Learned estimates of DFT results for known or invented materials:

With ML-r2SCAN, we obtain for SrPd₂Si (Pmmn) a reflectance (λ = 550 nm) of 58.4 %.
With ML-r2SCAN, we obtain for ordered Mg₂.₅Zn₀.₅CuPd₂ (Immm) a reflectance (λ = 550 nm) of 67.2 %.